Estimated by a model fitted to DFT

1. Pm-3m Ca$_3$SnO(110)/I222 Ag$_2$BaSnS$_4$(001) interface: ML-r²SCAN+rVV10 work of interfacial separation 1.1 J/m2
2. Im-3m Cs(110)/Pnma Ca$_2$Ge(100) interface: ML-r²SCAN+rVV10 (remark: this method failed a lab check: work of separation) work of interfacial separation 0.3 J/m2
3. R-3m Pt$_3$Te$_4$(0001)/P-31m InSiTe$_3$(0001) interface: ML-r²SCAN+rVV10 (remark: this method failed a lab check: work of separation) work of interfacial separation 0.4 J/m2
4. Pm-3m NdCd(110) on Fm-3m PbTe(110): ML-r²SCAN+rVV10 (remark: this method failed a lab check: work of separation) work of interfacial separation 1.2 J/m2